Estimates, from a fitted model

Table. ML-estimated high-frequency dielectric constant.
Sr₂Mg₂Fe₁₂O₂₂, 4.83
RbSm₂Ag₃O₅, 4.42
Pd(MoF6)2, 2.64
Ce₄Sm₃Ta₃Si₄O₂₆, 3.60
MnLa3FeS7, 6.7
Hg₀.₂Cd₀.₈Cr₂Se₄ (Fd-3m), 8.7
Sr₅La₆SiSe₁₆, 6.6
cubic perovskite CsMgF₃, 2.13